Sr2PdZn in R3m, (11-23) surface by ML-r2SCAN => adsorption energy of NH3 by r2SCAN -0.69 eV
K2Cd3Ge2S8 in Aea2, (210) facet by ML-r2SCAN => adsorption energy of NH3 by r2SCAN -1.15 eV
intermetallic BaRhPtBi2 in P2_1/m, (111) facet by ML-RPBE => adsorption energy of OH by RPBE -0.13 eV
PbHfO3 in R-3, (0001) surface by an ML model of the study of adsorption in HSE06 (starting from r²SCAN's structures) => adsorption energy of F by HSE06 1.88 eV